monolayer Bi2Se3 on NbS2 was studied in ML-r2SCAN+rVV10, where its W_ad (unrelaxed) equals 0.27 J/m^2. Within ML-r2SCAN+rVV10, the Zn (0001)–ML MoSi2N4 interface is found to have a W_ad (unrelaxed) of 0.37 J/m^2. the MoSi2 (110)–ML GaS interface was studied in ML-r2SCAN+rVV10, where its W_ad (unrelaxed) equals 0.58 J/m^2. monolayer PtS2 on ZrSiS was studied in ML-r2SCAN+rVV10, where its W_ad (unrelaxed) equals 0.28 J/m^2.